Machine-learning estimates, not calculations

* P4/mbm Hf3Ge2(110) on Pnma Sr2Sn(100): ML-predicted r²SCAN+rVV10 (remark: this method failed a lab check: work of separation) ideal work of separation 1.7 J/m²
* ScRh3(111) on Co2MnGe(111): ML-predicted r²SCAN+rVV10 ideal work of separation 4.4 J/m²